Estimated by a model fitted to DFT

Compound & Method & Remark & Work of separation [J/m²] \\
\hline
film of ScSi(001) (Cmcm) on FePt(100) (P4/mmm) & surrogate r²SCAN+rVV10 & - & 3.96 \\
C2/m Pt3Si(110) on Pmmn RuB2(001) & surrogate r²SCAN+rVV10 & - & 4.85 \\
film of Cu₂CdGeTe₄(110) (I4̄2m) on KDyS₂(101̄4) (R3̄m) & surrogate r²SCAN+rVV10 & - & 0.51 \\
Ir(001) on LaGaO3(120) (orthorhombic perovskite structure) & surrogate r²SCAN+rVV10 & this method failed a lab check: a work of adhesion's change between two substrates & 1.76 \\